Estimated by a model fitted to DFT

Formula	System	Functional	Remark	Result
alpha-Al2O3	vacant Al site beside a vacant Al site	estimated HSE06	shallow levels aren't counted	charge transition level (-3/-4) below the conduction band minimum 5.72 eV
monoclinic Ga2O3	S-on-O substitution next to interstitial O	surrogate HSE06	shallow levels aren't counted	ε(+2/0) measured down from the conduction band edge 1.84 eV